| crystal | theory | remark | hole barrier from the first layer into the second [eV] |
|---|---|---|---|
| β-AlIn0.25Ga0.75O3/β-AlIn0.5Ga0.5O3 on β-Al0.5Ga1.5O3(001) | an ML model of a dielectric-dependent hybrid + SOC | this method failed a lab check | -0.2 |
| Sr₀.₅Ba₀.₅HfO₃–KNbO₃ heterointerface on YGaO₃(001) | an ML model of a dielectric-dependent hybrid + SOC | this method failed a lab check | -0.1 |
| SrHfO₃–KNbO₃ heterointerface on Sr₀.₅Pb₀.₅Hf₀.₇₅Sn₀.₂₅O₃(001) | an ML model of a dielectric-dependent hybrid + SOC | this method failed a lab check | -0.7 |
| SrSnO₃–CaZrO₃ heterointerface on Ba₀.₅Pb₀.₅Zr₀.₅Ge₀.₅O₃(001) | an ML model of a dielectric-dependent hybrid + SOC | this method failed a lab check | -0.3 |
| β-Al₀.₂₅In₀.₂₅Ga₁.₅O₃–β-Ga₁.₇₅In₀.₂₅O₃ heterointerface on β-In₀.₅Ga₁.₅O₃(001) | an ML model of a dielectric-dependent hybrid + SOC | this method failed a lab check | 0.0 |
| SrZr0.25Sn0.75O3/Ba0.5Pb0.5TiO3 on SrSnO3(001) | an ML model of a dielectric-dependent hybrid + SOC | this method failed a lab check | -1.5 |
| Pb₀.₅Ba₀.₅HfO₃–Ba₀.₅Pb₀.₅Hf₀.₅Ti₀.₅O₃ heterointerface on LaScO₃(001) | an ML model of a dielectric-dependent hybrid + SOC | this method failed a lab check | 0.0 |
| β-Al₁.₅In₀.₂₅Ga₀.₂₅O₃–β-Al₀.₂₅In₀.₅Ga₁.₂₅O₃ heterointerface on β-Ga₂O₃(001) | an ML model of a dielectric-dependent hybrid + SOC | this method failed a lab check | -0.5 |
| NaNb₀.₇₅Ta₀.₂₅O₃–PbTiO₃ heterointerface on Ba₀.₅Pb₀.₅TiO₃(001) | an ML model of a dielectric-dependent hybrid + SOC | this method failed a lab check | -1.1 |
| β-In0.25Ga1.75O3/β-Al0.5In0.5GaO3 on β-In0.25Ga1.75O3(−201) | an ML model of a dielectric-dependent hybrid + SOC | this method failed a lab check | -0.2 |
| β-In₀.₂₅Al₀.₇₅GaO₃–β-In₀.₅Al₁.₅O₃ heterointerface on β-AlIn₀.₂₅Ga₀.₇₅O₃(001) | an ML model of a dielectric-dependent hybrid + SOC | this method failed a lab check | 0.2 |
| PbHfO3/K0.5Na0.5NbO3 on KSbO3(001) | an ML model of a dielectric-dependent hybrid + SOC | this method failed a lab check | 0.8 |
| LaAl0.25Lu0.75O3/KNb0.75Sb0.25O3 on Ba0.5Ca0.5Sn0.75Ti0.25O3(001) | an ML model of a dielectric-dependent hybrid + SOC | this method failed a lab check | 0.6 |
| β-Lu₁.₂₅In₀.₇₅O₃–β-Ga₂O₃ heterointerface on β-Al₁.₂₅In₀.₂₅Ga₀.₅O₃(010) | an ML model of a dielectric-dependent hybrid + SOC | this method failed a lab check | 0.7 |
| LaSc₀.₇₅Al₀.₂₅O₃–Ba₀.₅Ca₀.₅Zr₀.₂₅Hf₀.₇₅O₃ heterointerface on La₀.₅Y₀.₅Al₀.₅Lu₀.₅O₃(001) | an ML model of a dielectric-dependent hybrid + SOC | this method failed a lab check | 0.6 |
| β-Ga₁.₅Al₀.₅O₃–β-In₀.₅Al₀.₅GaO₃ heterointerface on β-Ga₂O₃(2̄01) | an ML model of a dielectric-dependent hybrid + SOC | this method failed a lab check | -0.4 |
| KTaO₃–PbTi₀.₅Zr₀.₅O₃ heterointerface on LaScO₃(001) | an ML model of a dielectric-dependent hybrid + SOC | this method failed a lab check | -0.9 |
| LaGaO₃–LaAlO₃ heterointerface on K₀.₅Ag₀.₅NbO₃(001) | an ML model of a dielectric-dependent hybrid + SOC | this method failed a lab check | -0.1 |
| BaHf0.25Ti0.75O3/CaZr0.75Sn0.25O3 on SrSnO3(001) | an ML model of a dielectric-dependent hybrid + SOC | this method failed a lab check | 0.6 |
| KNbO₃–LaAlO₃ heterointerface on BiAl₀.₇₅Ga₀.₂₅O₃(001) | an ML model of a dielectric-dependent hybrid + SOC | this method failed a lab check | 0.0 |
| β-In₀.₂₅Al₀.₇₅GaO₃–β-Al₀.₅In₀.₂₅Ga₁.₂₅O₃ heterointerface on β-Al₀.₅Ga₁.₅O₃(010) | an ML model of a dielectric-dependent hybrid + SOC | this method failed a lab check | -0.1 |
| Pb₀.₅Sr₀.₅SnO₃–Ba₀.₅Sr₀.₅Hf₀.₇₅Ti₀.₂₅O₃ heterointerface on NdInO₃(001) | an ML model of a dielectric-dependent hybrid + SOC | this method failed a lab check | 0.7 |
| NaSb₀.₅Ta₀.₅O₃–PbGe₀.₅Ti₀.₅O₃ heterointerface on PrScO₃(001) | an ML model of a dielectric-dependent hybrid + SOC | this method failed a lab check | -1.4 |
| SrZrO3/NaTaO3 on K0.5Na0.5Ta0.25Nb0.75O3(001) | an ML model of a dielectric-dependent hybrid + SOC | this method failed a lab check | -0.2 |